- Nb4N5/Ge(001): ML-r²SCAN with HSE06 band edges (remark: this method failed a lab check) electron barrier 0.73 eV